Predictions of a model fitted to DFT:

At the ML-r2SCAN+U level, FrV(SO4)2 (P-3) shows a hole mass of 8.7 m_e.
According to ML-r2SCAN+U, Mn2GaCr3O8 (#166) has a hole mass of 4.4 m_e.
At the ML-r2SCAN+rVV10 level, SnGeSiS6 (#14) shows a hole mass of 2.68 m_e.
According to ML-r2SCAN+rVV10, SrSe (Pm-3m) has a hole mass of 0.42 m_e.